# Machine-learning estimates for materials that may not exist

formula  symmetry  case  theory  remark  result
GaAs0.5625Sb0.4375/Cd0.0625Mg0.9375S on Zn0.625Cd0.375Se(001)  -  -  ML-HSE06+SOC  this method failed a lab check  electron barrier from the first layer into the second 0.48 eV
Sr₃ScSb₃  P2₁/c  (110)-oriented surface  ML-r²SCAN  -  ionization energy 3.83 eV